Values estimated by a neural network for possibly hypothetical materials

[ML-r²SCAN+rVV10] Li3ZrTe4 in P-43m: Im ε_inter at ħω = 1.5 eV = 1.00
[ML-r2SCAN] Au4 Ga1 Ru5 in P4/mmm: Im ε_inter at ħω = 1.5 eV = 32.0
[ML-r2SCAN] Al2 Ge1 Y2 in Cmcm: Im ε_inter at ħω = 1.5 eV = 17.5
[ML-r2SCAN] TbBiSe in Pnma: Im ε_inter at ħω = 1.5 eV = 16.7
[ML-r2SCAN] Au3In2Co in Cmmm: Im ε_inter at ħω = 1.5 eV = 34.4
[ML-r2SCAN] Cu3 Pd4 Si1 in I4/mmm: Im ε_inter at ħω = 1.5 eV = 21.4
[ML-r2SCAN] Ag2 Au6 Co2 Cs5 Cu1 in P4/mbm: Im ε_inter at ħω = 1.5 eV = 13.1
[ML-r²SCAN+rVV10] O1 Pb1 Tm3 in Pm3̄m: Im ε_inter at ħω = 1.5 eV = 18.1
[ML-r2SCAN] C6 La2 Pu1 in P6̄: Im ε_inter at ħω = 1.5 eV = 13.0
[ML-r2SCAN] P1 Pt2 Rh2 in P4/mbm: Im ε_inter at ħω = 1.5 eV = 30.3
[ML-r2SCAN] Pt4Pd in Immm: Im ε_inter at ħω = 1.5 eV = 29.8
[ML-r2SCAN] Al1 Sc1 Zn2 in Cmcm: Im ε_inter at ħω = 1.5 eV = 29.2